Machine-learning estimates for materials that may not exist (not simulated directly):

According to ML-HSE06, a native Te interstitial (Teᵢ) in MgBeTe₂ (I4̄2d, no. 122) (remark: further charges may be stable) has an E_CBM - E(0/-) of 0.76 eV.
At the ML-HSE06 level, a substitutional C impurity at the As site (C_As) in Hg₂Ge₂AsP₃ (C2, no. 5) (remark: further charges may be stable) shows an E_CBM - E(0/-) of 0.48 eV.
At the ML-DD-RSH-CAM level, P on the In site (P_In) in InAlP₂ (Pmc2₁, no. 26) (remark: further charges may be stable) shows an E_CBM - E(0/-) of 0.39 eV.
At the ML-HSE06 level, Y on Mo's site in Mo2OS3 (P3m1) (remark: further charges may be stable) shows an E_CBM - E(0/-) of 1.19 eV.
According to ML-r2SCAN+rVV10 with HSE06 band edges, P on S's site in Bi2S5 (C2) (remark: further charges may be stable) has an E_CBM - E(0/-) of 1.22 eV.
According to ML-DD-RSH-CAM, a Se vacancy (V_Se) in TiSeS (P3̄m1, no. 164) (remark: further charges may be stable) has an E_CBM - E(0/-) of 0.18 eV.
According to ML-r2SCAN with HSE06 band edges, a substitutional Zr impurity at the La site (Zr_La) in lanthanum(III) oxide (La₂O₃) (P3̄m1, no. 164) (remark: further charges may be stable) has an E_CBM - E(0/-) of 0.46 eV.
At the ML-HSE06 level, a Zn vacancy (V_Zn) in ZnCo₃Te₄ (P4̄3m, no. 215) (remark: further charges may be stable) shows an E_CBM - E(0/-) of 1.17 eV.
At the ML-r2SCAN with HSE06 band edges level, a substitutional Nb impurity at the Ti site (Nb_Ti) in potassium metatitanate (K₂TiO₃) (Cmcm, no. 63) (remark: further charges may be stable) shows an E_CBM - E(0/-) of 0.13 eV.
At the ML-r2SCAN with HSE06 band edges level, an As vacancy (V_As) in Mg₃SiAs₄ (P4̄3m, no. 215) (remark: further charges may be stable) shows an E_CBM - E(0/-) of 0.40 eV.
According to ML-DD-RSH-CAM, Mg on Ga's site in Ga2GeSe (I-42d) (remark: further charges may be stable) has an E_CBM - E(0/-) of 0.87 eV.
According to ML-r2SCAN with HSE06 band edges, a substitutional Ca impurity at the Dy site (Ca_Dy) in cubic dysprosium(III) oxide (remark: further charges may be stable; 4f levels left out) has an E_CBM - E(0/-) of 4.60 eV.
At the ML-DD-RSH-CAM level, a P vacancy (V_P) in cadmium silicon diphosphide (CdSiP₂) (I4̄2d, no. 122) (remark: further charges may be stable) shows an E_CBM - E(0/-) of 0.85 eV.
According to ML-r2SCAN with HSE06 band edges, a native O interstitial (Oᵢ) in RbGaO₂ (R3̄m, no. 166) (remark: further charges may be stable) has an E_CBM - E(0/-) of 1.60 eV.
At the ML-r2SCAN+rVV10 with HSE06 band edges level, a substitutional Sn impurity at the Sb site (Sn_Sb) in KSb (P2₁/c, no. 14) (remark: further charges may be stable) shows an E_CBM - E(0/-) of 0.44 eV.
According to ML-HSE06, a substitutional B impurity at the Te site (B_Te) in Ge₂Te₃ (C2/m, no. 12) (remark: further charges may be stable) has an E_CBM - E(0/-) of 0.77 eV.